Surrogate-model predictions

{"compound": "4H-SiC", "system": "gallium-on-carbon substitution next to the nitrogen interstitial", "method": "ML-estimated HSE06", "binding energy Eb (positive means attraction) for Ga_C^0 + N_i^+1 -> (Ga_C-N_i)^+1 [eV]": 1.3}
{"compound": "InGaZnO4", "space_group": "P2/m", "system": "selenium-on-oxygen substitution next to a tungsten-on-indium substitution, an ordered alloy", "method": "ML-estimated HSE06", "binding energy Eb (positive means attraction) for neutral pair from neutral constituents [eV]": 0.16}